At the ML-r²SCAN+rVV10 level, an Al2V2S5(0001) slab [R3m, No. 160] (from the bulk band edges) shows an IP of 4.40 eV.
According to ML-DFT-r2SCAN, P2S7 [P2_1/c, No. 14] (temp. 300 K) has an isotopically pure lattice thermal conductivity of 0.91 W/(m·K).
According to ML-DFT-r2SCAN, PdIr2P2 [P4/nmm, No. 129] has a bulk modulus K of 232 GPa.
At the ML-r²SCAN+rVV10 level, 1L-BiOCl in contact with ZrSiSe shows an unrelaxed work of adhesion of 0.22 J/m2.
At the ML-r²SCAN+D4 level, Ag2ScAsSe4 [Imma, No. 74] shows a lattice contribution to the thermal conductivity at 300 K (directional average, single isotope per element, r2SCAN + BTE) of 0.90 W/(m·K).
According to ML-r²SCAN+rVV10 with HSE06 band edges, Pm-3m KTaO3(110) on Fd-3m Ge(110), fit 2 has a valence band lineup (KTaO3 measured from Ge) of -3.91 eV.
At the ML-DFT-r2SCAN level, KCaBiB6O12 [R3, No. 146] shows a bulk modulus K of 47.9 GPa.
According to ML-r²SCAN+rVV10, TcIF3 [Cc, No. 9] has a formation energy per atom of -1.80 eV per atom.